Estimated by a model fitted to DFT

monoclinic ZrO2, Ti_int, q = +1 / estimated HSE06 / migration enthalpy: 2.76 eV
α-SnO (P4/nmm), K on Sn's site next to interstitial Be / estimated HSE06 / binding energy (Fermi level at mid-gap): 0.75 eV